Machine-learning estimates, not calculations

| Formula | Symmetry | System | Theory | Remark | Result |
|---|---|---|---|---|---|
| HfZrO4 | Pc | Sr-on-Zr substitution directly beside the Lu-on-Hf substitution, an ordered alloy | estimated HSE06 | shallow levels aren't counted | transition level above valence band (0/-1) 0.86 eV |
| wurtzite AlN | P63mc | complex of tantalum replacing an aluminum atom and an oxygen interstitial | estimated HSE06 | shallow levels aren't counted | 0/-1 thermodynamic level (from VBM) 4.76 eV |
| wurtzite GaN | P63mc | one N atom in an interstitial position and a single Li atom replacing Ga on neighbouring sites | surrogate HSE06 | shallow levels aren't counted | E(+2/+1) − E_VBM 0.57 eV |
| rutile GeO2 | P42/mnm | Nb atom occupying a Ge site next to Zn at a Ge site | ML-estimated HSE06 | shallow levels aren't counted | position of the +1/0 level above the VBM 0.39 eV |
| 3C-SiC | F-43m | Cd on C's site next to Ga on Si's site | estimated HSE06 | shallow levels aren't counted | transition level for -1/-2 relative to the VBM 1.97 eV |
| baddeleyite-type HfO2 | - | first-neighbour pair formed by substitutional As on the O site and one Na atom in an interstitial position | ML-predicted HSE06 | shallow levels aren't counted | thermodynamic charge transition level (+8/+6) from the valence band 0.75 eV |
| alpha-Al2O3 | R-3c | extra Li atom between lattice sites paired with the Ga_Al substitutional defect at nearest-neighbour distance | ML-HSE06 | shallow levels aren't counted | transition level above valence band (+1/-1) 6.64 eV |
| zinc-blende GaP | - | interstitial C beside a Ca_Ga substitution | ML-estimated HSE06 | shallow levels aren't counted | transition level above valence band (0/-1) 1.02 eV |
| zinc-blende GaAs | - | substitutional Ta on the Ga site in the first coordination shell of the In-on-Ga substitution | surrogate HSE06 | shallow levels aren't counted | E(+1/0) − E_VBM 0.94 eV |
| h-BN | - | complex formed by a titanium dopant on a boron site and a vanadium interstitial | ML-HSE06 hybrid DFT | shallow levels aren't counted | transition level above valence band (+1/0) 3.5 eV |
| Si2N2O | Cmc21 | Be_Si-Lu_Si complex | ML-HSE06 | shallow levels aren't counted | (+1/0) level measured from the valence band maximum 0.48 eV |
| bulk 2H-MoS2 | - | B_Mo-Sn_Mo pair | surrogate HSE06 | shallow levels aren't counted | -1/-2 charge-state transition energy above the VBM 0.58 eV |
| diamond | - | first-neighbour pair formed by a single N atom replacing C and the Ga-on-C substitution | surrogate HSE06 | shallow levels aren't counted | transition level above valence band (0/-1) 4.8 eV |
| A-type La2O3 | - | As on La's site next to Be on La's site | estimated HSE06 | shallow levels aren't counted | transition level above valence band (+3/+2) 0.98 eV |
| α-quartz SiO2 | - | Na_Si-O_i pair | estimated HSE06 | shallow levels aren't counted | transition level above valence band (-2/-3) 4.98 eV |
| MgO | Fm-3m | nearest-neighbor pair of a N_O substitution and Li substituting for Mg | ML-HSE06 | shallow levels aren't counted | +2/0 level, VBM-referenced 1.08 eV |